formula & space group & case & functional & result \\
\hline
ZnCd$_6$InCo$_8$(1 0 0) surface & #123 & - & ML-RPBE & hydrogen adsorption energy calculated with the RPBE functional -0.3 eV \\
Sr$_2$MnZrSe$_5$(1 3 1) surface & #36 & - & ML-RPBE & CO adsorption energy (RPBE) -0.4 eV \\
Lu6GeTe5 & C2/m & (10-1) surface & ML-r²SCAN & meta-GGA (r2SCAN) adsorption energy for *H -0.1 eV \\
LiNbN2 & R-3m & (10-14) surface & ML-RPBE & hydrogen adsorption energy calculated with the RPBE functional -0.1 eV \\
La2Pd12Au5 & R-3m & (01-18) surface & an ML model of the study of adsorption in HSE06+D4 (starting from r²SCAN's structures) & sulfur adsorption energy E$_{ads}$ at the HSE06-D4 level -2.1 eV \\
Cr3Al2Si4 & Fdd2 & (010) surface & ML-RPBE & oxygen adsorption energy calculated with the RPBE functional -1.2 eV \\
Hf$_2$As(0 0 1) surface & #12 & - & ML-BEEF-vdW, on RPBE's structures & adsorption energy ΔE_H calculated with the BEEF-vdW functional -1.1 eV \\
LaCaAg$_2$(1 0 0) surface & #51 & - & ML-RPBE & carbon adsorption energy calculated with the RPBE functional 2.5 eV \\
La$_2$CrIr$_2$(0 1 0) surface & #64 & - & ML-RPBE & CO adsorption energy (RPBE) -1.9 eV \\
ordered La$_2$BiSb$_{0.5}$P$_{0.5}$(0 0 1) surface & #10 & - & ML-RPBE & hydrogen adsorption energy calculated with the RPBE functional 0.1 eV \\
TiTe(0 0 1) surface & #59 & - & ML-r²SCAN & *OH adsorption energy ΔE from r2SCAN -0.3 eV \\
Y$_4$Zn$_2$O(4 0 -1) surface & #12 & - & ML-RPBE & carbon adsorption energy calculated with the RPBE functional 1.4 eV \\
TlGdSe$_2$(3 1 1) surface & #227 & - & an ML model of the study of adsorption in HSE06 (starting from r²SCAN+rVV10's structures) & E$_{ads}$(S) from HSE06 0.0 eV \\
BaCuAu(10-11) surface & #194 & - & ML-RPBE & CO adsorption energy (RPBE) -0.7 eV \\
Ti$_2$CN$_4$(0 1 0) surface & #2 & - & ML-RPBE & nitrogen adsorption energy calculated with the RPBE functional 1.8 eV \\
Sc$_2$BN$_2$(1 1 0) surface & #139 & - & an ML model of the study of adsorption in HSE06+D4 (starting from r²SCAN's structures) & energy of adsorption of CH$_3$ from the D4-corrected HSE06 hybrid functional 0.2 eV \\
TiSbO$_2$(2 2 -1) surface & #15 & - & ML-RPBE & hydrogen adsorption energy calculated with the RPBE functional -0.1 eV \\
TlSc$_4$Se$_4$Te$_4$(0 0 1) surface & #8 & - & an ML model of the study of adsorption in HSE06 (starting from r²SCAN's structures) & E$_{ads}$(S) from HSE06 0.3 eV \\
Na$_2$LiGaAs$_2$(1 0 0) surface & #64 & - & ML-RPBE & hydrogen adsorption energy calculated with the RPBE functional 0.9 eV \\
Hf$_3$Zn$_2$Al$_3$(10-10) surface & #193 & - & ML-r²SCAN & meta-GGA (r2SCAN) adsorption energy for *H -1.1 eV \\
Mg$_4$Tl$_2$ZnRh$_2$(2 0 1) surface & #136 & - & an ML model of the study of adsorption in HSE06+D4 (starting from r²SCAN's structures) & oxygen adsorption energy E$_{ads}$ at the HSE06-D4 level -0.9 eV \\
V3Mo2O12 & Pbcn & (100) surface & ML-RPBE & CO adsorption energy (RPBE) -0.2 eV \\
LiZnAs(1 1 1) surface & #129 & - & ML-RPBE & hydrogen adsorption energy calculated with the RPBE functional 1.0 eV \\
Ba$_9$Zr$_9$In$_{10}$Cu$_3$(10-14) surface & #166 & - & ML-r²SCAN & meta-GGA (r2SCAN) adsorption energy for *N -2.3 eV \\